Estimated by a model fitted to DFT

NaHoS2(0001) with a ScTe(10-13) overlayer; ML-predicted r2SCAN+rVV10 (remark: this method failed a lab check: work of separation); work of separation W_sep: 0.94 J/m²